Task: estimate the ML-r2SCAN+rVV10 result for BaY2Se4 (space group Cmcm, #63).
Answer: average electron effective mass 0.52 mₑ

Q: What does ML-r2SCAN with HSE06's shift give for amorphous Co62Ni38 oxynitride with 83% N (remark: a learned potential made the glass; this method failed a lab check)?
A: The predicted E_Tauc is 2.63 eV.

Task: estimate the ML-DFT-r2SCAN result for Ac2AuIn (space group P21/m).
Answer: unscreened plasma frequency 2.44 eV

Task: estimate the ML-DFT-r2SCAN result for the (101) SrUO4 surface (space group Pbcm, #57) (from the bulk band edges).
Answer: VBM depth below vacuum 6.00 eV

Task: estimate the ML-HSE06 + SOC result for the AlAs0.0625P0.0625Sb0.875/Al0.3125Ga0.6875Sb interface, coherently strained to (001)-oriented In0.375Al0.4375Ga0.1875Sb (remark: this method failed a lab check).
Answer: conduction band offset E_c(Al0.3125Ga0.6875Sb) − E_c(AlAs0.0625P0.0625Sb0.875) -0.19 eV

Task: estimate the ML-r2SCAN+rVV10 result for a dilute Pt solute in Sb (space group R-3m, #166).
Answer: solution energy referenced to the solute's elemental chemical potential 0.11 eV

Task: estimate the ML-HSE06 + SOC result for the Al0.3125Ga0.6875As0.4375P0.5625/Al0.25Ga0.75P interface, coherently strained to (110)-oriented GaP (remark: this method failed a lab check).
Answer: valence band offset E_v(Al0.3125Ga0.6875As0.4375P0.5625) − E_v(Al0.25Ga0.75P) 0.35 eV

Q: What does ML-r2SCAN+rVV10 with HSE06 band edges give for I4/mcm KN3(100) on R-3c GaBO3(10-11)?
A: The valence band offset E_v(KN3) − E_v(GaBO3) is 1.61 eV.

Task: estimate the ML-r2SCAN+D3 result for amorphous gallium-germanium-arsenic-selenium (15 at.% Ga, 23 at.% Ge, 23 at.% As and 39 at.% Se) (remark: a learned potential made the glass).
Answer: form. energy -0.19 eV per atom

Task: estimate the ML-DFT-r2SCAN result for LaHf2NbN4 (space group R-3m, #166).
Answer: ΔE_f -1.67 eV per atom

Q: What does ML-DFT-r2SCAN give for C2H3KN10O3 (space group P21/c, #14)?
A: The static ε_r is 4.53.

Q: What does ML-r2SCAN+rVV10 give for C14H8N6O4Pb (space group P21212, #18)?
A: The ΔE_f is -0.13 eV per atom.

Q: What does ML-r2SCAN with HSE06's shift give for amorphous Si22.1Ca7Li6.2Ti3.5O61.2 (remark: a learned potential made the glass; this method failed a lab check)?
A: The predicted E_Tauc is 4.72 eV.

Q: What does ML-r2SCAN+rVV10 with HSE06 band edges give for cubic Cu2O(110) on an orthorhombic Sr3Sn2O7(100) substrate?
A: The valence band offset E_v(Cu2O) − E_v(Sr3Sn2O7) is 2.21 eV.

Q: What does ML-DFT-r2SCAN give for Sr5Mg4In4Ga6 (space group I4132, #214)?
A: The B_0 is 40.3 GPa.

Task: estimate the ML-r2SCAN+rVV10 result for Mg3Tl6Pt3Se4S (space group Fmmm, #69).
Answer: ΔE_f -0.67 eV per atom

Q: What does ML-DFT-r2SCAN give for Tl4PbBi3 (space group I4/mmm, #139)?
A: The ΔE_f is 0.02 eV per atom.

Task: estimate the ML model of a dielectric-dependent hybrid + SOC result for the BiScO3/PbTiO3 interface, coherently strained to (001)-oriented BiAl0.25Sc0.75O3 (remark: this method failed a lab check).
Answer: valence band offset E_v(BiScO3) − E_v(PbTiO3) -0.23 eV

Task: estimate the ML-DFT-r2SCAN result for La6BiO12 (space group R-3, #148).
Answer: unscreened plasma frequency 0.67 eV

Task: estimate the ML-r2SCAN+rVV10 result for Li3Be2SiSnP13 (space group I-4, #82).
Answer: B_0 56 GPa

Q: What does ML-DFT-r2SCAN give for K7Rb10Ag7P8O32 (space group P-1)?
A: The modulus of rigidity (G) is 15.5 GPa.

Q: What does ML-r2SCAN+U give for CaMn10O14 (space group P2221)?
A: The ΔE_f is -2.14 eV per atom.

Q: What does ML-r2SCAN with HSE06's shift give for amorphous Hf51Al49 oxynitride with 50% N (remark: a learned potential made the glass; this method failed a lab check)?
A: The predicted E_Tauc is 3.63 eV.

Task: estimate the ML-DFT-r2SCAN result for the Mg2Au/α-Ga2O3(0001) contact.
Answer: interface energy per unit area -3.32 J/m2

Task: estimate the ML-r2SCAN with HSE06 band edges result for Ni replacing Cd in CdZnS2 (space group Pmc21, #26) (remark: further charges may be stable).
Answer: (0/−) acceptor level above the valence band 2.22 eV

Task: estimate the ML-DFT-r2SCAN result for Bi4Te4Mo2RuPt (space group P1, #1) (remark: without LO-TO splitting).
Answer: highest phonon wavenumber at q = 0 (without LO–TO splitting) 238 cm⁻¹

Q: What does ML-BEEF-vdW, on RPBE's structures give for the (10-14) InP3 surface (space group R-3m, #166)?
A: The H adsorption energy (BEEF-vdW) is -0.08 eV.

Q: What does ML-RPBE give for the (010) Fe3Co3F2 surface (space group Pmn21, #31)?
A: The adsorption energy of atomic hydrogen at the GGA-RPBE level is -0.02 eV.

Task: estimate the ML-DFT-r2SCAN result for Sc2Al (space group Cm, #8).
Answer: modulus of rigidity (G) 42.7 GPa

Task: estimate the ML-RPBE result for the (110) Nd4Se3 surface (space group I-43d, #220).
Answer: OH adsorption energy (RPBE) -2.32 eV

Task: estimate the ML-DFT-r2SCAN result for LuYS3 (space group Cmcm, #63).
Answer: predicted energy gap 0.96 eV

Task: estimate the ML-DFT-HSE06 result for the (001) CeCuS2 surface (space group P21/c, #14) (from the bulk band edges).
Answer: VBM depth below vacuum 5.40 eV